Rough figures, taken from calculations and perturbed at random

Compound	Case	Functional	Complex binding energy (Fermi energy at mid-gap, positive means attraction) [eV]
wurtzite ZnO	Mg-on-Zn substitution complexed with an interstitial H atom	approximate HSE06	-0.02